Estimates from a network trained on simulations for real and hypothetical materials (not first-principles results):

orthorhombic Zn$_{5}$Ir$_{3}$ (space group Cmmm, no. 65), neutral iridium vacancy defect by ML-DFT (r2SCAN) -> net magnetic moment of the vacancy supercell relative to the pristine supercell 0.002 μB
orthorhombic Hg$_{2}$SiO$_{4}$ (space group Fddd, no. 70), neutral oxygen vacancy defect by ML-DFT (r2SCAN) -> net magnetic moment of the vacancy supercell relative to the pristine supercell 0.001 μB
Dy3Al5O12 (space group Ia-3d), neutral O vacancy by ML-DFT (r2SCAN) (remark: 4f moments left out) -> net magnetic moment of the vacancy supercell relative to the pristine supercell -0.002 μB
cubic LiPt$_{2}$ (space group Fd-3m, no. 227), neutral platinum vacancy defect by ML-DFT (r2SCAN) -> net magnetic moment of the vacancy supercell relative to the pristine supercell -0.001 μB
orthorhombic LaMg$_{2}$Zn (space group Cmcm, no. 63), neutral lanthanum vacancy defect by ML-DFT (r2SCAN) -> net magnetic moment of the vacancy supercell relative to the pristine supercell 0.000 μB
monoclinic Ta$_{3}$Tc$_{6}$Pd$_{4}$Pt$_{8}$ (space group Cm, no. 8), neutral tantalum vacancy defect by ML-DFT (r2SCAN) -> net magnetic moment of the vacancy supercell relative to the pristine supercell 0.010 μB
Hf2Pd3Ga2 (space group Cmmm), neutral Ga vacancy by ML-DFT (r2SCAN) -> net magnetic moment of the vacancy supercell relative to the pristine supercell 0.000 μB
hexagonal GdB$_{3}$ (space group P6$_{3}$/mmc, no. 194), neutral boron vacancy defect by ML-DFT (r2SCAN) -> net magnetic moment of the vacancy supercell relative to the pristine supercell 0.195 μB